# Output of a DFT surrogate (not simulated directly)

ML-r2SCAN+rVV10 run on triclinic C14H40N6O16 [P-1] finished: estimated band-gap energy = 3.87 eV